Rough figures, taken from calculations and perturbed at random

Calculations on a nearest-neighbor pair of the Si vacancy and Bi on the Si site in silicon with approximate HSE06 (remark: the host may rearrange around v_Si(-2)) yield a binding energy for E_F pinned at the conduction band's bottom of 1.94 eV.
With approximate HSE06, we obtain for a nearest-neighbor pair of Y in place of one Hf atom and substitutional C on the O sublattice in monoclinic HfO2 a binding energy (positive if they attract) (C_O(-2) + Y_Hf(-1) → C_O–Y_Hf(-3)) of -1.22 eV.
Calculations on F on O's site next to Y on Zr's site in monoclinic ZrO2 (P21/c) with approximate HSE06 yield a position of the +1/0 level above the VBM of 0.61 eV.
Calculations on S_N–V_N pair in charge state +2 in wurtzite AlN with approximate r2SCAN (remark: The guest and the vacancy have formal charges of one sign, so they may repel, and be kept together only by the definition) yield a long-range migration barrier (within the (0 0 1) plane) of 4.8 eV.
Calculations on the first-neighbour pair formed by Al at a site normally held by Ga and Mg on the Ga sublattice in wurtzite GaN (P63mc) with approximate HSE06 yield a stabilization energy of the pair in Al_Ga(0) + Mg_Ga(-1) → Al_Ga–Mg_Ga(-1) of 0.47 eV.
Calculations on a vacancy left by a missing Al atom and the V_O defect on neighbouring sites in α-Al2O3 (R-3c) with approximate HSE06 yield a 0/-1 level relative to the VBM of 1.69 eV.
Calculations on a single Mg atom replacing Si next to substitutional Al on the Si site in α-quartz SiO2 with approximate HSE06 (remark: the host may rearrange around Mg_Si(0)) yield a binding energy (positive if they attract) (Al_Si(-1) + Mg_Si(0) → Al_Si–Mg_Si(-1)) of 0.83 eV.
Calculations on the Al_Hf-N_O pair in HfZrO4 (Pc) (an ordered alloy) with approximate HSE06 (remark: Al_Hf–N_O(+4) has rearranged away from the named sites) yield a +4/+3 charge-state transition energy above the VBM of 1.2 eV.